Properties predicted by machine learning for known or invented materials (not first-principles results)

ML-HSE predicts that amorphous Si59Sr30Ti11 oxide (remark: a learned potential made the glass) has a predicted gap with tail states of 4.66 eV.
ML-r²SCAN gives Dy2Te3O12 (R-3c) an energy of formation of -1.89 eV per atom.
ML-RPBE predicts that the (103) surface of TaSc2C3 (Immm) has an adsorption energy of N by RPBE of -1.45 eV.
ML-r²SCAN+rVV10 gives boron aluminum oxynitride glass (Al/(B+Al) = 0.34, N/(N+O) = 0.32) (remark: a learned potential made the glass) a formation energy of -2.14 eV/atom.
ML-HSE06+SOC predicts that the interface of Zn0.5Cd0.0625Mg0.4375S0.25Se0.75 with InGaAs (50% In) grown on InP(001) (remark: this method failed a lab check) has an electron barrier from the first layer into the second of -0.73 eV.
ML-r²SCAN+rVV10 gives amorphous As53Ba32Ca15 oxynitride with 21% N (remark: a learned potential made the glass) a Young's modulus of 48.1 GPa.
ML-r²SCAN+rVV10 with HSE06 band edges predicts that S on Zn's site in Hg3ZnS4 (I-42m) (remark: further charges may be stable) has a transition level above valence band (+1/0) of 0.69 eV.
ML-r²SCAN with HSE06 band edges gives hydrogen at an interstitial site (H_i) in CuAsO2 (P63/mmc) (remark: further charges may be stable) a transition level above valence band (+1/0) of 0.87 eV.
ML-r²SCAN predicts that a film of TiPd on a-ZrO2 (remark: a learned potential made the glass; this method failed a lab check) has an effective work function of 3.87 eV.
ML-HSE predicts that yttrium-site magnesium (MgY) in Y3ScGe12N14 (P-1) (remark: further charges may be stable) has a transition level above valence band (0/-1) of 0.22 eV.
ML-r²SCAN predicts that amorphous SiO2/HfO2 with a mixed-oxide dipole layer (75% Al, 25% Po) (remark: a learned potential made the glass; this method failed a lab check; the HfO2 is largely crystalline) has a threshold shift of -0.397 V.
ML-HSE gives the (110) facet of Cs3SrI5 (I4/mcm) (from the bulk band edges) an ionization potential of 5.97 eV.
ML-DD-RSH-CAM gives sulfur on the silicon site (SSi) in silicon disulfide (SiS2) (P21/c) (remark: further charges may be stable) a transition level above valence band (+1/0) of 1.68 eV.
ML-r²SCAN predicts that the (11-26) surface of Pt3Ir4In (R-3m) has a work function of 5.09 eV.
ML-r²SCAN gives the (201) facet of BaGe(AsSe4)2 (C2/m) a surface energy of 0.17 J/m².
ML-r²SCAN predicts that the (102) surface of Tl2ZnSnS4 (I-42m) has an ionization potential of 5.29 eV.
ML-r²SCAN+rVV10 with HSE06 band edges predicts that a KDyS2 (0001) [R-3m]/BaCu2S2 (100) [Pnma] stack (remark: 4f levels left out) has a valence offset (film less substrate) of -1.14 eV.
ML-r²SCAN+rVV10 gives monolayer PtTe2 on Pd(100) a unrelaxed work of separation of 2.06 J/m².
ML-r²SCAN predicts that Ga2Pd (C2/m) has a predicted band gap of 0.00 eV.
ML-r²SCAN gives largely disordered Hf3La on amorphous ZrO2 (remark: a learned potential made the glass; this method failed a lab check) an effective work function of 3.53 eV.
ML-r²SCAN gives Ti9Fe12Cu14As14 (Pm) a plasma frequency of 1.23 eV.
ML-r²SCAN predicts that Ti4RuS8 (C2/m) has an energy of formation of -1.41 eV per atom.
ML-r²SCAN+rVV10 gives a CuAl2 (211) [I4/mcm]/ScS (100) [Fm-3m] stack (remark: this method failed a lab check) a work of separation of 1.25 J/m².
ML-HSE gives CsNbWN4 (R-3m) (remark: without LO-TO splitting) a top optical phonon of 1123 cm⁻¹.